1. monoclinic TlI₂Br (C2/m): ML-r2SCAN+rVV10 CBM effective mass 0.67 m0
2. monoclinic Rb₂Ag₂GeCl₆ (C2/m): ML-r2SCAN+rVV10 CBM effective mass 0.62 m0
3. Ag6SeS2 (C2/c): ML-r2SCAN CBM effective mass 0.276 m0
4. hexagonal Ca₅Sb₃Br (P6₃/mcm): ML-r2SCAN+rVV10 CBM effective mass 0.80 m0
5. trigonal Y₆MgSi₂S₁₄ (P3): ML-r2SCAN CBM effective mass 0.98 m0
6. triclinic Na₂SnSbP₃O₁₂ (P1̄): ML-r2SCAN CBM effective mass 2.16 m0
7. SiN2Br2 (C2/m): ML-r2SCAN+rVV10 CBM effective mass 0.90 m0
8. rhombohedral ordered Cd₀.₅Hg₀.₅Br₂ (R3̄m): ML-r2SCAN+rVV10 CBM effective mass 0.34 m0
9. monoclinic RbNb(PO₄)₂ (C2/m): ML-r2SCAN CBM effective mass 1.69 m0
10. SrLiReRh2O10 (Cmc21): ML-r2SCAN CBM effective mass 4.8 m0
11. orthorhombic ordered Ge₀.₄Si₀.₆Se (Pnma): ML-r2SCAN+rVV10 CBM effective mass 0.39 m0
12. monoclinic potassium sodium scandium bromide (K₂NaScBr₆) (P2₁/c): ML-r2SCAN+rVV10 CBM effective mass 12.3 m0
13. hexagonal YInO₃ (P6₃cm): ML-HSE06 with spin-orbit coupling where it matters, over all directions CBM effective mass 0.39 m0
14. rhombohedral Ca₁₁Ge₂Te₉S₄ (R3m): ML-r2SCAN+rVV10 CBM effective mass 0.41 m0
15. monoclinic Mg₈WO₄(SO₄)₇ (P2₁/c): ML-r2SCAN CBM effective mass 16.8 m0
16. trigonal AuRhSO₆ (P3̄1c): ML-r2SCAN CBM effective mass 1.69 m0
17. triclinic TlSeBr₃ (P1): ML-r2SCAN+rVV10 CBM effective mass 1.05 m0
18. triclinic LaAlGaAgSn₂Se₇ (P1̄): ML-r2SCAN+rVV10 CBM effective mass 0.60 m0
19. Bi5Sb3S12 (R3): ML-r2SCAN+rVV10 CBM effective mass 0.77 m0
20. Hf(CO3)2 (I-42d): ML-r2SCAN+rVV10 CBM effective mass 1.77 m0
21. orthorhombic V₂AgSbS₅ (Cmc2₁): ML-r2SCAN CBM effective mass 3.2 m0
22. tetragonal sodium cadmium oxide (Na₆CdO₄) (P4₂/nmc): ML-r2SCAN CBM effective mass 0.38 m0
23. monoclinic TlSc(CO₃)₂ (C2/c): ML-r2SCAN CBM effective mass 1.89 m0
24. BaCa3TbSe2F7 (P4/mmm): ML-r2SCAN+rVV10 CBM effective mass 0.75 m0
25. triclinic lithium scandium zirconium oxide (LiScZr₁₅O₃₁) (P1): ML-r2SCAN CBM effective mass 7.1 m0
26. monoclinic strontium zirconium niobium oxide (Sr₃ZrNb₄O₁₅) (Pc): ML-r2SCAN CBM effective mass 1.05 m0
27. orthorhombic Na₂CuBr₃Cl (Cmmm): ML-r2SCAN+rVV10 CBM effective mass 6.1 m0
28. trigonal cesium plutonium hydride (Cs₂PuH₆) (P3̄m1): ML-r2SCAN+rVV10 CBM effective mass 7.8 m0
29. tetragonal strontium gallium niobium oxide (Sr₂GaNbO₆) (I4/m): ML-HSE06 with spin-orbit coupling where it matters, over all directions CBM effective mass 1.72 m0
30. rhombohedral bismuth tin selenide (Bi₂SnSe₄) (R3̄m): ML-r2SCAN, over all directions CBM effective mass 0.192 m0
31. monoclinic thallium lead zirconium oxide (Tl₂Pb₂ZrO₅) (C2/m): ML-r2SCAN CBM effective mass 0.34 m0
32. Cd3SeS2 (Cc): ML-r2SCAN+rVV10 CBM effective mass 0.138 m0